Estimates from a network trained on simulations for known or invented materials (not first-principles results)

Within ML-r2SCAN, hexagonal YZn5 (P6/mmm) is found to have a visible light transmission (VLT) through a 10 nm film of 19.4 %. Within ML-r2SCAN, monoclinic Zn2Ga4Ag5BPt5 (C2/m) is found to have a visible light transmission (VLT) through a 10 nm film of 27.7 %. Within ML-r2SCAN, hexagonal Cr4InGeN2 (P-6m2) is found to have a visible light transmission (VLT) through a 10 nm film of 23.5 %. Within ML-r2SCAN, orthorhombic Ca2Au7 (Cmcm) is found to have a visible light transmission (VLT) through a 10 nm film of 36.9 %. Rh2Ir2Cu (P-3m1) was studied in ML-r2SCAN, where its visible light transmission (VLT) through a 10 nm film equals 12.2 %. Within ML-r2SCAN, orthorhombic LaNi3Cu2 (Cmmm) is found to have a visible light transmission (VLT) through a 10 nm film of 22.7 %. orthorhombic SrAg6Sn6 (Immm) was studied in ML-r2SCAN, where its visible light transmission (VLT) through a 10 nm film equals 18.4 %. Within ML-r2SCAN, tetragonal AgGe8Al5 (I-4) is found to have a visible light transmission (VLT) through a 10 nm film of 19.8 %. Within ML-r2SCAN, monoclinic LaAu3C3 (Cm) is found to have a visible light transmission (VLT) through a 10 nm film of 40.8 %. orthorhombic Mn3Al4In12Co3 (Fmm2) was studied in ML-r2SCAN, where its visible light transmission (VLT) through a 10 nm film equals 14.6 %. monoclinic IrRu2Bi4 (C2/m) was studied in ML-r2SCAN, where its visible light transmission (VLT) through a 10 nm film equals 21.9 %. Within ML-r2SCAN, tetragonal ScZnBN (P4/nmm) is found to have a visible light transmission (VLT) through a 10 nm film of 49.7 %. Within ML-r2SCAN, orthorhombic SmGa2B (Pnma) is found to have a visible light transmission (VLT) through a 10 nm film of 19.0 %. RhPtSn6 (P4/mmm) was studied in ML-r2SCAN, where its visible light transmission (VLT) through a 10 nm film equals 16.8 %. Within ML-r2SCAN, hexagonal CsTiTa2S6 (P-62m) is found to have a visible light transmission (VLT) through a 10 nm film of 71.9 %. hexagonal Ti2Ru3Sn (P63/mmc) was studied in ML-r2SCAN, where its visible light transmission (VLT) through a 10 nm film equals 12.7 %. Within ML-r2SCAN, tetragonal Ba2LaAu (P4mm) is found to have a visible light transmission (VLT) through a 10 nm film of 41.3 %. orthorhombic Y2Ru5Si4 (Fmmm) was studied in ML-r2SCAN, where its visible light transmission (VLT) through a 10 nm film equals 28.2 %. Within ML-r2SCAN, tetragonal Nb12NiP3Pt2 (I422) is found to have a visible light transmission (VLT) through a 10 nm film of 16.7 %. Within ML-r2SCAN, tetragonal Ba3Ru8P8 (P4/mmm) is found to have a visible light transmission (VLT) through a 10 nm film of 32.8 %. Sc4Ga4Ge3 (P-62m) was studied in ML-r2SCAN, where its visible light transmission (VLT) through a 10 nm film equals 17.2 %. Sc4ZrIr5 (P4/mmm) was studied in ML-r2SCAN, where its visible light transmission (VLT) through a 10 nm film equals 37.0 %. Within ML-r2SCAN, orthorhombic Ba2PdRhN2 (Pmmm) is found to have a visible light transmission (VLT) through a 10 nm film of 62.3 %. Cu35Sn2SbAu7 (P-62m) was studied in ML-r2SCAN, where its visible light transmission (VLT) through a 10 nm film equals 33.1 %. Within ML-r2SCAN, tetragonal Ca2SrZr (P4/mmm) is found to have a visible light transmission (VLT) through a 10 nm film of 45.4 %. Within ML-r2SCAN, tetragonal HfRh2Pt (P4/mmm) is found to have a visible light transmission (VLT) through a 10 nm film of 25.7 %. Dy3Ga2Ge4 (C2/m) was studied in ML-r2SCAN, where its visible light transmission (VLT) through a 10 nm film equals 20.5 %. tetragonal Hf2AuSi2 (P4/mbm) was studied in ML-r2SCAN, where its visible light transmission (VLT) through a 10 nm film equals 22.2 %. Within ML-r2SCAN, monoclinic LaHfTaN3 (P21/m) is found to have a visible light transmission (VLT) through a 10 nm film of 45.9 %. Within ML-r2SCAN, Nb4RhGe (P4/mcc) is found to have a visible light transmission (VLT) through a 10 nm film of 15.2 %. hexagonal Pt3AgSn4 (P63/mmc) was studied in ML-r2SCAN, where its visible light transmission (VLT) through a 10 nm film equals 25.3 %. orthorhombic Sc3Fe3Zn (Cmcm) was studied in ML-r2SCAN, where its visible light transmission (VLT) through a 10 nm film equals 24.9 %.